ML-DFT-r2SCAN predicts that Ba–Ta–Ti amorphous alloy (46 at.% Ba, 27 at.% Ta and 27 at.% Ti) (remark: a learned potential made the glass; the modulus is about 15% above a fully relaxed glass's) has a Young's modulus E of 23.2 GPa.
ML-r²SCAN+rVV10 predicts that a-Hf0.46Ti0.28La0.26Ox (remark: a learned potential made the glass) has a Young's modulus E of 116 GPa.
ML-r²SCAN+rVV10 gives a-Ta0.6Al0.32Sc0.08Ox (remark: a learned potential made the glass) a Young's modulus E of 104 GPa.
ML-DFT-r2SCAN predicts that amorphous W70Cu20Al10 (remark: a learned potential made the glass; the modulus is about 15% above a fully relaxed glass's) has a Young's modulus E of 192 GPa.
ML-r²SCAN+rVV10 gives a-Hf-Al-Sc-O-N (cation ratio Hf:Al:Sc = 55:34:11, N/(N+O) = 0.3) (remark: a learned potential made the glass) a Young's modulus E of 161 GPa.
ML-r²SCAN+rVV10 gives a-Ti0.61La0.25Al0.14Ox (remark: a learned potential made the glass) a Young's modulus E of 110 GPa.
ML-r²SCAN+rVV10 gives amorphous Si59Ti28N13 at 2.014 g/cm³ (remark: a learned potential made the glass) a Young's modulus E of 117 GPa.
ML-DFT-r2SCAN gives a-Nb–Si–P (49 at.% Nb, 25 at.% Si and 26 at.% P) (remark: a learned potential made the glass; the modulus is about 15% above a fully relaxed glass's) a Young's modulus E of 175 GPa.